| Compound | Symmetry | Case | Functional | Remark | Result |
|---|---|---|---|---|---|
| Sb2S2Se | R-3m | neutral Se vacancy, Se-rich | ML-r²SCAN+rVV10 | - | E_form 1.85 eV |
| CoTe2O5 | P4_2/nbc | - | ML-r²SCAN+U | without LO-TO splitting | highest-frequency Γ mode without LO–TO splitting 811 cm-1 |
| SeSnAuO2 | P2_1 | - | ML-r²SCAN+rVV10 | - | predicted bandgap energy 0.00 eV |
| CaCN2(01-12) (R-3m) covered by KCl(100) (Fm-3m), fit 2 | - | - | ML-r²SCAN+rVV10 with HSE06 band edges | - | VBO (KCl relative to CaCN2) -2.23 eV |
| Ta5MnRu6 | Immm | - | ML-r2SCAN | - | E_form -0.42 eV per atom |
| amorphous NbZrTiOx (Nb:Zr:Ti = 47:27:26) | - | - | ML-r²SCAN+rVV10 | a learned potential made the glass | E_form -3.17 eV per atom |
| RaSe2F10 | C2/c | interstitial F | ML-DD-RSH-CAM | further charges may be stable | (0/-) thermodynamic transition level above the valence band edge 4.29 eV |
| Li2TaAl | F-43m | (100) surface plane | ML-r2SCAN | - | E_surf 1.12 J m⁻² |
| CoSn2Te3Pb2O16 | P-1 | - | ML-r2SCAN | - | directionally averaged lattice thermal conductivity κl at 300 K for a monoisotopic composition (Peierls–Boltzmann equation, r2SCAN) 2.83 W/(m K) |
| Sm3Co11B4 | P6/mmm | (20-21) surface plane | ML-r2SCAN | - | E_surf 2.15 J m⁻² |
| Ga16Fe12IrW3 | Cm | - | ML-r2SCAN | - | predicted bandgap energy 0.00 eV |
| YTi2P2 | Pnma | neutral P vacancy, P-rich | ML-r2SCAN | - | E_form 4.51 eV |